Machine-learning estimates, not calculations

crystal & functional & remark & work of separation [J/m²] \\
\hline
cubic CdTe(100) covered by monoclinic Cu$_{2}$SiSe$_{3}$(010) & ML-estimated r2SCAN+rVV10 & - & 0.3 \\
cubic GaN(100) covered by cubic InSb(110) & ML-estimated r2SCAN+rVV10 & - & 2.1 \\
Sr(111) on SrO-ended SrTiO3(001) (cubic perovskite structure) & ML-estimated r2SCAN+rVV10 & this method failed a lab check: a work of adhesion's change between two substrates & 0.7 \\
R-3m KErS2(0001) on P-3m1 La2O3(0001) & ML-estimated r2SCAN+rVV10 & - & 0.3 \\
trigonal CaCd$_{2}$Sb$_{2}$(0001) covered by cubic GaAs(111)B & ML-estimated r2SCAN+rVV10 & - & 1.1 \\
tetragonal Ta$_{5}$Si$_{3}$(110) covered by tetragonal VNi$_{3}$(001) & ML-estimated r2SCAN+rVV10 & - & 5.1 \\
hexagonal GaS(0001) covered by rock-salt ThGe(100) & ML-estimated r2SCAN+rVV10 & this method failed a lab check: work of separation & 0.5 \\
W5Si3-type V$_{5}$Si$_{3}$(110) covered by hexagonal close-packed Os(0001) & ML-estimated r2SCAN+rVV10 & - & 5.9 \\